{"formula": "Y0.8Ti0.2O1.6 deposited on InAlAs2", "xc": "ML-r2SCAN with hybrid band edges", "remark": "a learned potential made the glass; this method failed a lab check", "CBM of Y0.8Ti0.2O1.6 relative to InAlAs2 [eV]": 1.6}
{"formula": "B1 AlN", "case": "C_N center", "xc": "an ML model of the study of a defect (r2SCAN, against HSE06's band edges)", "remark": "further charges may be stable", "defect formation energy at mid-gap under the most favorable growth conditions [eV]": 0.2}
{"formula": "CoWO7Se(110) surface", "sg": "Pmn2_1", "case": "from the bulk band edges", "xc": "ML-HSE06", "ionization potential [eV]": 8.8}
{"formula": "Re2CdAs3", "sg": "Pm", "xc": "ML-r2SCAN", "formation energy per atom [eV atom⁻¹]": 0.0}
{"formula": "a-TiO2–MgO (52 mol% TiO2, 48 mol% MgO)", "xc": "ML-r2SCAN with HSE06's shift", "remark": "a learned potential made the glass; this method failed a lab check", "estimated Tauc-plot optical bandgap [eV]": 4.3}
{"formula": "Sn0.125Ge0.875–Cd0.9375Zn0.0625S heterointerface, pseudomorphic on Zn0.0625Cd0.9375S(110)", "xc": "ML-HSE06 + spin-orbit coupling", "remark": "this method failed a lab check", "CBM of Zn0.0625Cd0.9375S relative to Ge0.875Sn0.125 [eV]": 0.0}
{"formula": "TiS2", "sg": "P6_3/mmc", "case": "H_i center, growth conditions giving the lowest defect formation energy", "xc": "ML-r2SCAN+rVV10 with HSE06 band edges", "remark": "further charges may be stable", "defect formation energy at mid-gap [eV]": 0.7}
{"formula": "phosphorene monolayer/Al(110) interface", "xc": "ML-r2SCAN+rVV10", "ideal work of separation (unrelaxed) [J m-2]": 0.9}
{"formula": "a-As6Sb68Se11S15 (at.%)", "xc": "ML-r2SCAN+rVV10", "remark": "a learned potential made the glass", "E [GPa]": 28}
{"formula": "VTiSc2O6", "sg": "R3", "case": "at T = 300 K", "xc": "ML-r2SCAN+U", "isotopically pure lattice thermal conductivity [W/m-K]": 11}
{"formula": "Al6AgSr", "sg": "P4/mmm", "xc": "ML-r2SCAN", "intraband plasma frequency [eV]": 4.4}
{"formula": "orthorhombic Ca3AsN(100)/cubic Si(100)", "xc": "ML-r2SCAN+rVV10 with HSE06 band edges", "VBM of Ca3AsN relative to Si [eV]": 0.0}
{"formula": "a-In7As13P6Se74 (at.%)", "xc": "ML-r2SCAN+rVV10", "remark": "a learned potential made the glass", "energy of formation [eV atom⁻¹]": -0.1}
{"formula": "a-In2O3–Ga2O3–SnO2–ZnO (78.9 mol% In2O3, 4.6 mol% Ga2O3, 9.2 mol% SnO2, 7.3 mol% ZnO)", "xc": "ML-r2SCAN+rVV10", "remark": "a learned potential made the glass", "E [GPa]": 110}
{"formula": "a-SnO2–Ga2O3–MgO–ZnO (62.4 mol% SnO2, 15.6 mol% Ga2O3, 10.4 mol% MgO, 11.6 mol% ZnO)", "xc": "ML-r2SCAN+rVV10", "remark": "a learned potential made the glass", "energy of formation [eV atom⁻¹]": -1.9}
{"formula": "Zn2Lu2O5", "sg": "I4_1/a", "xc": "ML-r2SCAN", "remark": "without LO-TO splitting", "highest-frequency Γ mode without LO–TO splitting [cm-1]": 612}